Pd (100)/ML Bi2Te3
functional: ML-r2SCAN+rVV10
energy per unit area to separate the interface into unrelaxed slabs: 2.4 J/m2

CuFeO2 (space group I-4m2), (100) surface
functional: ML-r²SCAN
ionisation energy: 5.0 eV

amorphous Te52Si30As12Ga6
functional: an ML model of a learned potential
mass density (ρ): 4.4 g/cm^3

Na2LaNdTi2Te4Se10 (space group P-1)
functional: ML-r2SCAN+rVV10
mean κ_lat at 300 K with no phonon–isotope scattering (r2SCAN phonon BTE): 0.6 W/mK

I-42d CuAlS2 (101) contacted by Fm-3m ErSb (100)
functional: ML-r2SCAN+rVV10 with HSE06 band edges
remark: this method failed a lab check; 4f levels left out
electron injection barrier: 1.6 eV

P31c Si3N4 (10-10) covered by P21/m Bi2In4S9 (100)
functional: ML-r2SCAN+rVV10 with HSE06 band edges
E_v(Bi2In4S9) - E_v(Si3N4): -0.2 eV

Fe7Ir7RhRu (space group Cmmm)
functional: ML-r²SCAN
E_form: -0.1 eV/atom

F5FeGa (space group Immm)
functional: ML-r2SCAN+U
remark: without LO-TO splitting
top zone-centre optical mode: 630 1/cm

Fm-3m Ac (110)/Pna21 ZnSiN2 (010)
functional: ML-r2SCAN+rVV10
remark: this method failed a lab check
work of separation: 2.3 J/m2

Al2As3Ga (space group I-4m2), V_As defect
functional: ML-HSE
remark: further charges may be stable
(+/0) thermodynamic transition level above the valence band edge: 1.1 eV

Ti3B3N (space group Cmcm)
functional: ML-r²SCAN
E_form: -1.3 eV/atom

Be3MgO4 (space group Pmn21)
functional: ML-r²SCAN
mean κ_lat at 300 K with no phonon–isotope scattering (r2SCAN phonon BTE): 44 W/mK

ThTaN3 (space group Pm-3m)
functional: ML-r2SCAN+rVV10
E_form: -1.6 eV/atom

Al3CaGa3LaPd (space group C2/m)
functional: ML-r²SCAN
bulk modulus: 76 GPa

LaRhSn (space group P4/m)
functional: ML-r²SCAN
Drude plasma frequency: 2.1 eV

CdMg2S4Sn (space group I-42m), V_Mg defect, growth conditions giving the lowest defect formation energy
functional: ML-r2SCAN with HSE06 band edges
remark: further charges may be stable
E_form (E_F at midgap): 0.6 eV

BaZrxTi1−xO3 (x = 0.25)/KSbO3 heterojunction grown on Ba0.5Pb0.5TiO3(001)
functional: an ML model of a dielectric-dependent hybrid with spin–orbit coupling
remark: this method failed a lab check
E_c(KSbO3) - E_c(BaZr0.25Ti0.75O3): -2.4 eV

Ge11H9N3O2Se (space group P21)
functional: ML-r2SCAN+rVV10
m_e*: 1.0 m_e

P63/mmc Lu(0001) on Pm-3m BaSnO3(100), fit 4
functional: ML-r2SCAN+rVV10
remark: this method failed a lab check
work of separation: 4.5 J/m2

R-3m RbNdS2 (0001) covered by P2/c MgWO4 (010)
functional: ML-r2SCAN+rVV10 with HSE06 band edges
remark: 4f levels left out
E_v(MgWO4) - E_v(RbNdS2): -4.2 eV

TaNbW2 (space group P4/mmm)
functional: ML-r²SCAN
E_form: -0.1 eV/atom

Sr2Ni10Pd3W4 (space group Cmc21)
functional: ML-r²SCAN
room-temperature resistivity: 69 μΩ·cm

CaGe2In4Na4Se13 (space group P-1), (010) face
functional: ML-r²SCAN
surface energy σ: 0.3 J/m2

NiPd3Pt2 (space group P4/mmm), (100) face
functional: ML-r²SCAN
work function φ: 4.8 eV